1. Sb₀.₁₇Te₀.₃Se₀.₅₃ glass: ML-r2SCAN with HSE06's shift (remark: a learned potential made the glass; this method failed a lab check) predicted Tauc gap 0.86 eV
2. amorphous Si80Al13B7 oxynitride with 28% N: ML-r2SCAN with HSE06's shift (remark: a learned potential made the glass; this method failed a lab check) predicted Tauc gap 5.65 eV
3. Si₀.₆₈La₀.₃₂O₁.₈₄ glass: ML-r2SCAN with HSE06's shift (remark: a learned potential made the glass; this method failed a lab check) predicted Tauc gap 6.53 eV
4. amorphous Ga11Y11Se78: ML-r2SCAN with HSE06's shift (remark: a learned potential made the glass; this method failed a lab check) predicted Tauc gap 1.48 eV
5. amorphous Si13As8Te73S6: ML-r2SCAN with HSE06's shift (remark: a learned potential made the glass; this method failed a lab check) predicted Tauc gap 0.73 eV
6. amorphous Zr60Si40 oxide: ML-r2SCAN with HSE06's shift (remark: a learned potential made the glass; this method failed a lab check) predicted Tauc gap 5.42 eV
7. Ta₀.₉₄Zr₀.₀₆O₂.₄₇ glass: ML-r2SCAN with HSE06's shift (remark: a learned potential made the glass; this method failed a lab check) predicted Tauc gap 4.67 eV
8. Ta₀.₅₆W₀.₂₈Zr₀.₁₆O₂.₅₆ glass: ML-r2SCAN with HSE06's shift (remark: a learned potential made the glass; this method failed a lab check) predicted Tauc gap 4.24 eV
9. Si₀.₃₇Li₀.₃₈Al₀.₂₅O₁.₃₀₅ glass: ML-r2SCAN with HSE06's shift (remark: a learned potential made the glass; this method failed a lab check) predicted Tauc gap 6.32 eV
10. Al₀.₄₂Ti₀.₃₅Ta₀.₂₃O₁.₉₀₅ glass: ML-r2SCAN with HSE06's shift (remark: a learned potential made the glass; this method failed a lab check) predicted Tauc gap 4.31 eV
11. amorphous B80Mo20 oxynitride with 34% N: ML-r2SCAN with HSE06's shift (remark: a learned potential made the glass; this method failed a lab check) predicted Tauc gap 3.58 eV
12. Ge₀.₅₂Se₀.₄₈ glass: ML-r2SCAN with HSE06's shift (remark: a learned potential made the glass; this method failed a lab check) predicted Tauc gap 0.76 eV
13. amorphous As30In55S15: ML-r2SCAN with HSE06's shift (remark: a learned potential made the glass; this method failed a lab check) predicted Tauc gap 0.51 eV
14. Al₀.₅₉Mg₀.₁₇Si₀.₁₇Te₀.₀₇O₁.₅₃₅ glass: ML-r2SCAN with HSE06's shift (remark: a learned potential made the glass; this method failed a lab check) predicted Tauc gap 4.95 eV
15. P₀.₇₄In₀.₂₆O₂.₂₄ glass: ML-r2SCAN with HSE06's shift (remark: a learned potential made the glass; this method failed a lab check) predicted Tauc gap 5.43 eV
16. Ta₀.₅₅Te₀.₃₅La₀.₁O₂.₂₂₅ glass: ML-r2SCAN with HSE06's shift (remark: a learned potential made the glass; this method failed a lab check) predicted Tauc gap 4.14 eV
17. amorphous Si54La36Fe10 oxide: ML-r2SCAN with HSE06's shift (remark: a learned potential made the glass; this method failed a lab check) predicted Tauc gap 5.27 eV
18. amorphous Cr69Si21B10 oxide: ML-r2SCAN with HSE06's shift (remark: a learned potential made the glass; this method failed a lab check) predicted Tauc gap 3.89 eV
19. Ta₀.₄₇Ti₀.₄₃Nb₀.₁O₂.₂₈₅ glass: ML-r2SCAN with HSE06's shift (remark: a learned potential made the glass; this method failed a lab check) predicted Tauc gap 4.23 eV
20. Si₀.₆Li₀.₂₃P₀.₁₇O₁.₇₄ glass: ML-r2SCAN with HSE06's shift (remark: a learned potential made the glass; this method failed a lab check) predicted Tauc gap 7.35 eV
21. ZrHfBOxNy glass (Zr:Hf:B = 43:40:17, O:N = 66:34): ML-r2SCAN with HSE06's shift (remark: a learned potential made the glass; this method failed a lab check) predicted Tauc gap 3.50 eV
22. Mg₀.₄₃Si₀.₄₂P₀.₁₅O₁.₆₄₅ glass: ML-r2SCAN with HSE06's shift (remark: a learned potential made the glass; this method failed a lab check) predicted Tauc gap 6.36 eV
23. Ge₀.₀₅As₀.₁₆Sb₀.₃₆S₀.₄₃ glass: ML-r2SCAN with HSE06's shift (remark: a learned potential made the glass; this method failed a lab check) predicted Tauc gap 1.06 eV
24. amorphous B68Lu32 oxide: ML-r2SCAN with HSE06's shift (remark: a learned potential made the glass; this method failed a lab check) predicted Tauc gap 6.63 eV